Neural-network predictions

* SbSnN3 in Pnma, No. 62, neutral Vac_Sb defect, in the antimony-rich limit: ML-r2SCAN ΔEf 4.26 eV
* ordered GaSb0.5P0.5 in P-4m2, No. 115, gallium diffusion via vacancies, ion charge: 3, path: the easiest: ML-r²SCAN on a learned potential's paths Em 1.45 eV
* LiGaC in R-3m, No. 166: ML-r²SCAN+rVV10 predicted energy gap 0.79 eV
* InY2N3 in Cmc2_1, No. 36, temperature: 300: ML-r2SCAN Tr(κL)/3 of the isotopically pure material at 300 K (BTE, r2SCAN functional) 22.3 W/m·K
* LiPd2Hf15 in P3m1: ML-r2SCAN predicted energy gap 0.00 eV
* CsNi6Pd9S2(0001) surface in P-3, No. 147: ML-r2SCAN surface energy per unit area 0.22 J/m2
* Tl3GaSe3 in P2_1/m, No. 11, Vac_Tl defect: ML-r²SCAN+rVV10 with HSE06 band edges (remark: further charges may be stable) transition level ε(−/0) measured from the VBM 0.02 eV
* NiCrSnAs2Se in P2/m, No. 10: ML-r²SCAN+rVV10 shear modulus 45.9 GPa
* BaPtRuO6 in P312, No. 149: ML-r2SCAN (remark: without LO-TO splitting) maximum zone-center phonon frequency (no LO-TO splitting) 665 cm-1
* t-ZrO2(100)/CuAlSe2(103) heterojunction: ML-r²SCAN+rVV10 with HSE06 band edges ΔEv (ZrO2 relative to CuAlSe2) -3.44 eV
* melt-quenched amorphous Zn0.66Si0.34Ox: ML-r²SCAN+rVV10 (remark: a learned potential made the glass) volumetric mass density 4.21 g/cm^3
* Ge2MnP in R3, No. 146: ML-r2SCAN compression modulus 72 GPa
* LaRuSn in P-62m, No. 189: ML-r²SCAN, quasi-harmonic to first order r²SCAN orientation-averaged coefficient of linear thermal expansion at 300 K 11.4 10⁻⁶/K
* Co3Zn2Ge2 in Immm, (011) surface: ML-r2SCAN electron work function 4.47 eV
* interface between Al3Sc(111) and α-silicon nitride-type Si3N4(0001): ML-r²SCAN+rVV10 (remark: this method failed a lab check) work of separation 2.05 J/m2
* HfGeTe4(010)/ZnSb(100) heterojunction: ML-r²SCAN+rVV10 with HSE06 band edges ΔEv (HfGeTe4 relative to ZnSb) 0.00 eV
* Sm3OsRu2F15 in Cm, No. 8: ML-r²SCAN+U E_f -3.11 eV per atom
* junction between PbGeO3 and YInO3, (001) orientation, at the in-plane lattice constant of KTaO3: an ML model of a dielectric-dependent hybrid+SOC (remark: this method failed a lab check) ΔEc (YInO3 relative to PbGeO3) 3.26 eV
* AlPa2TaN6 in P21/c: ML-HSE06 predicted energy gap 2.10 eV
* melt-quenched amorphous P0.76Ni0.24: ML-r2SCAN (remark: a learned potential made the glass; the modulus is about 15% above a fully relaxed glass's) E 75 GPa
* CdN2 in Pna21, (100) surface: ML-r²SCAN+rVV10 VBM depth below vacuum 4.77 eV
* amorphous Si96Sc4 oxide: ML-r2SCAN (remark: a learned potential made the glass) form. energy -2.94 eV per atom
* Cs4Rb6Mg3V2I25 in I4mm, No. 107: ML-r²SCAN+U+rVV10 predicted energy gap 0.18 eV
* V12CrSi3(2 1 2) surface in Pmmm, No. 47: ML-r2SCAN electron work function 4.02 eV
* Nb2Al2Co2Pt2O15 in Pnc2, No. 30: ML-HSE06 predicted energy gap 2.59 eV
* Cd6OS5 in P-4m2: ML-r²SCAN+rVV10 average electron effective mass 0.165 m₀
* melt-quenched amorphous Si0.57Y0.43Ox: ML-r2SCAN (remark: a learned potential made the glass) form. energy -3.30 eV per atom
* interface between Cr(110) and PtCoO2(01−12): ML-r²SCAN+rVV10 (remark: this method failed a lab check) work of separation 3.60 J/m2
* Ag2AuGe2Si3P6 in Cm: ML-r2SCAN Tr(κL)/3 of the isotopically pure material at 300 K (BTE, r2SCAN functional) 1.05 W/m·K
* diamond(110) covered by RhO2: ML-r2SCAN interface energy E_int 3.06 J/m2
* Pr2PtO4 in R3, No. 146: ML-r2SCAN compression modulus 139 GPa
* Ba3LuYS6(10-10) surface in R-3c, No. 167: ML-r2SCAN VBM depth below vacuum 3.78 eV